Learned estimates of DFT results for possibly hypothetical materials:

We ran ML-HSE06 on Ag1 Cd1 Se4 Te2 Zr5 in P4/mbm and found that its predicted band gap is 0.00 eV.
We ran ML-HSE06 on NaY(CO3)2 in C2/c and found that its predicted band gap is 6.56 eV.
We ran ML-HSE06 on AgSeCeN in R3m and found that its predicted band gap is 1.56 eV.
When Mn1 Nb2 Pd2 Ra2 S10 in P-62m is calculated with ML-HSE06, the predicted band gap is 0.10 eV.
When VMoF8 in C2/m is calculated with ML-HSE06+D3, the predicted band gap is 1.90 eV.
When Li1 Mg4 O16 P4 Sc1 in P2_1/c is calculated with ML-HSE06, the predicted band gap is 6.84 eV.
We ran ML-HSE06 on Al1 Cu8 Ga6 Se16 Zr1 in P1 and found that its predicted band gap is 0.58 eV.
We ran ML-HSE06 on Y3Lu9As6O2 in P321 and found that its predicted band gap is 0.00 eV.
We ran ML-DD-RSH-CAM on Ga1 La1 O6 Te1 in Pm and found that its predicted band gap is 6.28 eV.
When Ga2 O11 Pr4 Si1 in P2_1/c is calculated with ML-HSE06 (remark: 4f levels left out), the predicted band gap is 5.65 eV.
When F6 Hg1 K2 Rb1 in P2_1/c is calculated with ML-HSE06, the predicted band gap is 1.64 eV.
We ran ML-HSE06 on Au3 S14 Sb3 Tb1 Th6 in P2_1/c (remark: 4f levels left out) and found that its predicted band gap is 0.60 eV.
We ran ML-G0W0 with spin-orbit coupling on Cr1 Ga1 Mg1 S4 in Imma and found that its predicted band gap is 2.36 eV.
We ran ML-HSE06 on Ag2 In1 O6 Te1 in R-3 and found that its predicted band gap is 0.00 eV.
When F4 Ni1 Ra1 in P-1 is calculated with ML-HSE06, the predicted band gap is 6.05 eV.
We ran ML-DD-r2SCANH with spin-orbit coupling on Mn9 Rb2 Te12 Tl4 in P-1 and found that its predicted band gap is 1.72 eV.